At the ML-r2SCAN shifted to the HSE06 gap level, monoclinic K2Re3S6 in C2/c shows an optical absorption edge at 10 μm⁻¹ (direct transitions only) of 2.8 eV. At the ML-r2SCAN shifted to the HSE06 gap level, rhombohedral Na8ScInBi6S16 in R-3m shows an optical absorption edge at 10 μm⁻¹ (direct transitions only) of 3.1 eV. According to ML-r2SCAN+rVV10 shifted to the HSE06 gap, triclinic S34H20F4O2 in P-1 has an optical absorption edge at 10 μm⁻¹ (direct transitions only) of 3.8 eV. At the ML-r2SCAN+rVV10 shifted to the HSE06 gap level, triclinic C30Si34 in P-1 shows an optical absorption edge at 10 μm⁻¹ (direct transitions only) of 3.8 eV. At the ML-r2SCAN+rVV10 shifted to the HSE06 gap level, cubic Fr2YTlCl6 in Fm-3m shows an optical absorption edge at 10 μm⁻¹ (direct transitions only) of 5.5 eV. At the ML-r2SCAN+U shifted to the HSE06 gap level, trigonal AlTiAsO6 in P-31c shows an optical absorption edge at 10 μm⁻¹ (direct transitions only) of 4.6 eV. At the ML-r2SCAN shifted to the HSE06 gap level, Be2PtHfO6 in Pnma shows an optical absorption edge at 10 μm⁻¹ (direct transitions only) of 4.2 eV. At the ML-r2SCAN+rVV10 shifted to the HSE06 gap level, triclinic Cs2MnF6 in P-1 shows an optical absorption edge at 10 μm⁻¹ (direct transitions only) of 6.3 eV.